ML-HSE06+SOC gives InP0.9375Sb0.0625/In0.3125Al0.6875As0.9375Sb0.0625 on InP(110) an estimated bandgap of InP₀.₉₃₇₅Sb₀.₀₆₂₅ of 1.1 eV.
ML-HSE06+SOC gives an InₓAl₁₋ₓN (x = 0.1875)/gallium nitride heterostructure, pseudomorphic on In₀.₁₂₅Ga₀.₈₇₅N(0001) an estimated bandgap of In₀.₁₈₇₅Al₀.₈₁₂₅N of 3.7 eV.
ML-HSE06+SOC predicts that a zinc oxide/InₓAl₁₋ₓN (x = 0.125) heterostructure, pseudomorphic on GaN(0001) has an estimated bandgap of ZnO of 2.5 eV.
ML-HSE06+SOC gives a GaAs₁₋ₓPₓ (x = 0.1875)/In₀.₂₅Al₀.₇₅As₀.₈₁₂₅Sb₀.₁₈₇₅ heterostructure, pseudomorphic on In₀.₅Al₀.₅As₀.₀₆₂₅P₀.₉₃₇₅(001) an estimated bandgap of GaAs₀.₈₁₂₅P₀.₁₈₇₅ of 1.3 eV.